Machine-learning estimates for materials that may not exist:

Calculations on C16H14I2N4OBa (space group P-1) with ML-r²SCAN+rVV10 yield a mean electron effective mass of 7 m_e.
Calculations on N16H20CaO12P2 (space group P-1) with ML-r²SCAN+rVV10 yield a mean electron effective mass of 11 m_e.
With ML-r²SCAN+rVV10, we obtain for Ba2MgS2Br2 (space group I4/mmm) a mean electron effective mass of 0.5 m_e.
With ML-r²SCAN, we obtain for PdCrTm2O8 (space group Pbcn) a mean electron effective mass of 4 m_e.
With ML-r²SCAN, we obtain for CuInSnS4 (space group Pbca) a mean electron effective mass of 0.19 m_e.
With ML-r²SCAN, we obtain for Sr2YAg5Se6 (space group C2/m) a mean electron effective mass of 0.3 m_e.
Calculations on Li3TiRhO5 (space group P21/c) with ML-r²SCAN yield a mean electron effective mass of 2.8 m_e.
With ML-r²SCAN+rVV10, we obtain for CsGeSbTe3 (space group Cm) a mean electron effective mass of 0.25 m_e.